# Properties predicted by machine learning for possibly hypothetical materials (not calculations)

YGaTe2S (Pnma, #62), (121) slab
functional: ML-r2SCAN+rVV10
ionization energy: 5.59 eV